All values below are estimates from a machine-learned model of what the named method would give, not calculations or measurements. Some random noise has been added.

The ML-predicted HSE06 hybrid DFT functional places the binding energy E_b (positive means attraction) for neutral defects for an interstitial H atom next to N on the O site in rock-salt MgO at 5.7 eV.
We report the ML-predicted HSE06 hybrid DFT association energy for neutral defects (> 0 is attractive) for the F-P pair (F_O–P_Si) in hafnium orthosilicate (I4_1/amd) as about 0.3 eV.
In this work, the association energy (neutral pair from neutral constituents, energy released on pairing) for a W–In defect pair (Wᵢ–In_Ti) in anatase TiO₂ at the ML-predicted HSE06 hybrid DFT level is 3.27 eV.
Using ML-predicted HSE06 hybrid DFT, we find that the association energy (energy cost of separating the pair) for neutral defects for N_O–B_Ge in rutile GeO2 (P42/mnm) is 0.6 eV.
The table lists the ML-predicted HSE06 hybrid DFT binding energy (positive if they attract) (between neutral defects) for a Vac(Al)-Nb(i) pair in zinc blende AlAs (F-43m) as 4.9 eV.
The entry for a defect pair of a substitutional niobium dopant and a substitutional silver dopant in diamond (carbon) records the ML-predicted HSE06 hybrid DFT pair binding energy for neutral defects (energy released on pairing) as 3.5 eV.
System: a complex of B at an interstitial site and Cu at an interstitial site in MgO (magnesium oxide) (Fm-3m, No. 225); functional: ML-predicted HSE06 hybrid DFT; binding energy Eb for neutral pair from neutral constituents (positive if bound): about 2.8 eV.
Property: binding energy (cost of moving the two defects far apart, all species neutral); system: the first-neighbour pair formed by the P_Mo substitutional defect and an added Al atom on top of the layer in MoTe2 monolayer; ML-predicted HSE06 hybrid DFT value: 3.2 eV.
Here the E_b (positive means attraction) for neutral defects for a nearest-neighbor Re_La–Nᵢ pair in hexagonal lanthanum sesquioxide (#164) is given by ML-predicted HSE06 hybrid DFT as 3.2 eV.
Within the ML-predicted HSE06 hybrid DFT approximation, the pairing energy (neutral defects, positive means attraction) for a Pt atom occupying a Cd lattice site paired with H at an interstitial site in zinc-blende cadmium telluride (F4̄3m, No. 216) takes the value about 1.8 eV.
For La on Ga's site next to O on P's site in zinc-blende GaP (F-43m), the ML-predicted HSE06 hybrid DFT pair binding energy (neutral pair from neutral constituents, energy cost of separating the pair) is 1.81 eV.
The ML-predicted HSE06 hybrid DFT neutral complex binding energy for Na occupying one Te site as a nearest neighbour of an added vanadium atom on top of the layer in MoTe2 monolayer is 0.9 eV.
